Surrogate-model predictions (not first-principles results):

orthorhombic Zn6CrAl5 (Immm) / ML-DFT (r2SCAN) / formation energy with spin-orbit coupling: 0.01 eV/atom